All results below come from a machine-learned surrogate that estimates what the named method would give; none is a calculation or measurement. Some random noise has been added.

The surrogate HSE06 hybrid DFT value of the Eb (positive means attraction) for neutral defects for As on Sc's site next to Ti on Sc's site in cubic Sc2O3 (Ia-3) is about 1.2 eV.
Note on spinel-type ZnAl2O4 (001) covered first with 0.44 ML of C and then with Rh (001) (remark: this method failed a lab check: a work of adhesion's change between two substrates): film-substrate work of separation (including relaxation, with the impurity remaining on the surface where it is more stable) with surrogate r2SCAN+rVV10 is 1.32 J m-2.
Question: For Br on O's site next to H on O's site in alpha-SnO (P4/nmm), what is the association energy (isolated defects minus complex) for neutral pair from neutral constituents in surrogate HSE06 hybrid DFT? Answer: 0.8 eV.
Within the surrogate HSE06 hybrid DFT approximation, the stepwise interstitial binding energy for the Na interstitial bound to a single Sb2V defect in Ge (remark: all defects neutral) takes the value about 1.4 eV.
The predicted work of separation for the In (101)/aluminium diboride-type MgB2 (10-11) boundary decorated with 3.0e14 H atoms per square centimetre (remark: this method has passed no lab check, and failed one on pairs that react), using surrogate r2SCAN+rVV10, is 1.13 J m-2.
[surrogate r2SCAN meta-GGA] The dopant segregation energy (best interface site relative to the semiconductor interior, negative if the interface is preferred) for an interstitial Pt atom placed at the TaGe2 (CrSi2 type)-on-Si (001) interface (remark: an idealized interface) is -2.37 eV.
